Estimates, from a fitted model

# ML-estimated optical refractive index
K3Ag3Te2C6O10 = 1.93
Ca3In2H12O12 (Ia-3d) = 1.66
NiHO2 = 2.39
Pb0.87Cd0.13F2 = 1.78
TeH8C2Cl6 = 1.71
AgLa(WO4)2 (C2/c, monoclinic) = 2.13
SrY2S4 = 2.36
Na2ZnFeF7 = 1.44
Sr2Zn0.9Si2Ni0.1O7 = 1.65
KLiCaGe4O10 = 1.67
CsLa(WO4)2 (I41/a, tetragonal) = 1.95
Zn5BrH3N4 = 1.98
Na3Cs3Ti2F12 = 1.44
NdYO3 = 2.05
Ho2GeO5 = 1.88
K2Sr2Cr3O12 = 1.85
CsSb5Te8 = 4.71
LiTaSO6 = 1.80
La2TlTe2Pb2Cl7 = 2.45
CaC2O2P2 = 1.97
K2Sr2Te3O12 (P212121) = 1.77
Pb0.552Cd0.273Sr0.1715Ba0.0035F2 = 1.67
Rb3PrCr3O12 = 1.83
CaZn(CO3)2 (R-3, rhombohedral) = 1.71
K2SrSe2O8 = 1.60
Gd2ZrO5 (Pnma, orthorhombic) = 2.04
Rb3NaZnF6 = 1.41
NaLu(GeO3)2 = 1.77